Estimates from a network trained on simulations for materials that may not exist

SrLa3In12 intermetallic (P4/mmm) was studied in ML-r²SCAN, where its bandwidth of hyperbolic dispersion equals 0.000 eV.

Within ML-r²SCAN, SrPt2Cu (R3m) is found to have a bandwidth of hyperbolic dispersion of 0.010 eV.

the vanadium gallium carbide V3GaC4 (Immm) was studied in ML-r²SCAN, where its bandwidth of hyperbolic dispersion equals 0.000 eV.

Within ML-r²SCAN, BaLa2Cu2 intermetallic (P2_1/m) is found to have a bandwidth of hyperbolic dispersion of 0.000 eV.

Within ML-r²SCAN, Pd5Au12Fe2 (Immm) is found to have a bandwidth of hyperbolic dispersion of 0.000 eV.

Ca2Ir4GaSn3 intermetallic (P-4m2) was studied in ML-r²SCAN, where its bandwidth of hyperbolic dispersion equals 0.000 eV.

LaNi2In2 intermetallic (C2/m) was studied in ML-r²SCAN, where its bandwidth of hyperbolic dispersion equals 0.000 eV.

LaNi2Ga3 intermetallic (Cmcm) was studied in ML-r²SCAN, where its bandwidth of hyperbolic dispersion equals 0.000 eV.

Cu2InGa intermetallic (Pmmn) was studied in ML-r²SCAN, where its bandwidth of hyperbolic dispersion equals 0.000 eV.

Ti5Rh intermetallic (P31m) was studied in ML-r²SCAN, where its bandwidth of hyperbolic dispersion equals 0.000 eV.

MnAgIn2 (P4/mmm) was studied in ML-r²SCAN, where its bandwidth of hyperbolic dispersion equals 0.000 eV.

Zr8Sn4CPd3 (P-3m1) was studied in ML-r²SCAN, where its bandwidth of hyperbolic dispersion equals 0.000 eV.

Within ML-r2SCAN+rVV10, La5O4S (I4/mmm) is found to have a bandwidth of hyperbolic dispersion of 0.000 eV.

TaCu12P3 (P4/mmm) was studied in ML-r²SCAN, where its bandwidth of hyperbolic dispersion equals 0.000 eV.

CaSb9Pd2Au25 (P-31m) was studied in ML-r²SCAN, where its bandwidth of hyperbolic dispersion equals 0.000 eV.

Within ML-r²SCAN, LaAuZn3 (I4mm) is found to have a bandwidth of hyperbolic dispersion of 0.000 eV.

Rh5AuAl4 intermetallic (P4/mmm) was studied in ML-r²SCAN, where its bandwidth of hyperbolic dispersion equals 0.000 eV.

Within ML-r²SCAN, Sc2Rh5Al (Pbam) is found to have a bandwidth of hyperbolic dispersion of 0.000 eV.

Within ML-r²SCAN, TiZr12Al3 intermetallic (P4/mmm) is found to have a bandwidth of hyperbolic dispersion of 0.000 eV.

Within ML-r²SCAN, Y3CuGa12 intermetallic (P4/mmm) is found to have a bandwidth of hyperbolic dispersion of 0.000 eV.

Within ML-r²SCAN, ScZrVNi3 (Pmma) is found to have a bandwidth of hyperbolic dispersion of 0.000 eV.

the actinium zinc indium germanide AcZnIn2Ge (Imm2) was studied in ML-r²SCAN, where its bandwidth of hyperbolic dispersion equals 0.000 eV.

Within ML-r²SCAN, Sc3InGa2Ir2Rh (Amm2) is found to have a bandwidth of hyperbolic dispersion of 0.000 eV.

Within ML-r²SCAN, TaPtPd (I4mm) is found to have a bandwidth of hyperbolic dispersion of 0.000 eV.

HfCo4Ni4Pd intermetallic (P3m1) was studied in ML-r²SCAN, where its bandwidth of hyperbolic dispersion equals 0.000 eV.

LaGaAl2 intermetallic (Pnma) was studied in ML-r²SCAN, where its bandwidth of hyperbolic dispersion equals 0.000 eV.

Within ML-r2SCAN+rVV10, Sc2AgBi4 intermetallic (P-4m2) is found to have a bandwidth of hyperbolic dispersion of 0.000 eV.

Within ML-r²SCAN, the titanium tantalum nitride TiTa3N6 (Cm) is found to have a bandwidth of hyperbolic dispersion of 0.106 eV.

H2CdAl2 (C2/c) was studied in ML-r2SCAN+rVV10, where its bandwidth of hyperbolic dispersion equals 0.001 eV.

Within ML-r²SCAN, Ca2PdCu3Sn4 (I-4m2) is found to have a bandwidth of hyperbolic dispersion of 0.000 eV.

Within ML-r²SCAN, Ge5Se6 (C2/m) is found to have a bandwidth of hyperbolic dispersion of 0.000 eV.

Within ML-r²SCAN, Sr2Ca intermetallic (R-3m) is found to have a bandwidth of hyperbolic dispersion of 0.000 eV.